| Crystal | Case | Method | Impurity solution energy relative to its pure element [eV] |
|---|---|---|---|
| A15 tungsten | isolated Mn impurity | ML-r2SCAN | 0.48 |